Properties predicted by machine learning for known or invented materials (not calculations)

Calculations on C$_{19}$H$_{18}$FNO (space group P2$_1$, No. 4) with ML-r²SCAN+rVV10 yield an average electron effective mass of 6.7 m₀.
Calculations on Ag1 As2 O11 P3 (space group C2/c, No. 15) with ML-r²SCAN+U yield an average electron effective mass of 1.84 m₀.
With ML-r²SCAN, we obtain for the calcium tantalum oxide Ca$_8$Ta$_{16}$O$_{31}$ (space group Pm, No. 6) an average electron effective mass of 2.29 m₀.
With ML-r²SCAN, we obtain for the strontium tin vanadium oxide SrSnV$_2$O$_8$ (space group P$\bar{3}$m1, No. 164) an average electron effective mass of 3.3 m₀.
With ML-r²SCAN+rVV10, we obtain for ordered Mg$_{0.25}$Zn$_{0.75}$Te$_{0.25}$S$_{0.75}$ (space group Cmc2$_1$, No. 36) an average electron effective mass of 0.205 m₀.
With ML-r²SCAN, we obtain for ordered K$_{0.5}$Na$_{0.5}$NbO$_3$ (space group Amm2, No. 38) an average electron effective mass of 0.57 m₀.
With ML-r²SCAN, we obtain for Cu1 O5 Se1 (space group P2$_1$2$_1$2$_1$, No. 19) an average electron effective mass of 7.2 m₀.
Calculations on the lithium actinium manganese oxide LiAc$_3$Mn$_2$O$_9$ (space group P$\bar{3}$m1, No. 164) with ML-r²SCAN+U+rVV10 yield an average electron effective mass of 1.30 m₀.